Estimates, from a fitted model

# ML-estimated minimum direct gap [eV]; ML-estimated band-gap energy [electron volts]; ML-estimated Debye temperature θ_D [K]; ML-estimated linear expansion coefficient [10⁻⁶ K⁻¹]; ML-estimated high-frequency dielectric constant
GeS0.87Se0.13: 1.55 1.51 270 13.8 11.4
As3N5: 3.73 2.59 400 15.8 5.6
rhombohedral gallium oxychloride (R-3m, rhombohedral): 5.84 5.12 290 15.1 3.25
BiAl6Te10: 1.56 1.27 180 12.5 8.0
Tl3TcO8: 1.52 2.01 250 13.2 6.2
GaP2H15C5Br4: 4.51 3.84 190 30.7 2.89
Eu3Cu2Ge2O8: 2.28 2.27 330 9.0 4.43
FeSe0.4S0.6: 1.03 0.83 240 16.5 9.6
ErCuNiO3: 2.83 2.61 350 8.4 5.00
Al1.02In1.96Ga1.01Tl0.01Sb4: 0.86 0.69 240 6.1 13.1
SrDyAgO3: 3.76 3.39 300 8.8 4.31
CrSiS3: 2.24 1.65 340 11.7 7.2
Al0.69Ga1.31O3: 6.12 5.73 660 6.5 3.40
Ca2ZnP2: 2.00 1.85 400 13.4 8.0
BiS0.79Te0.21I: 1.36 1.16 130 21.8 10.3
R-3m ScFe2O4: 1.19 0.70 510 8.1 5.3